Calculated results with some random noise added

- monoclinic HfO2 in P21/c, In at a site normally held by Hf and Sr occupying one Hf site on neighbouring sites: approximate HSE06 (remark: the host may rearrange around In_Hf–Sr_Hf(-1)) transition level above valence band (-1/-3) 1.54 eV
- Al2O3 in R-3c, interstitial Ge carrying total charge +4, corundum: approximate r2SCAN long-range migration barrier (in all three dimensions) 3.6 eV
- zinc-blende GaAs in F-43m, Cu on Ga's site next to interstitial H: approximate HSE06 binding energy when E_F lies at mid-gap 1.69 eV
- beta-Ga2O3, C_O-Li_Ga complex: approximate HSE06 (remark: C_O–Li_Ga(-2) has rearranged away from the named sites) binding energy (positive if they attract) (C_O(0) + Li_Ga(-2) → C_O–Li_Ga(-2)) -0.12 eV
- wurtzite GaN, nearest-neighbor pair of interstitial Li and Mn substituting for Ga: approximate HSE06 energy lowering upon pairing, Mn_Ga(0) + Li_i(+1) → Mn_Ga–Li_i(+1) -0.44 eV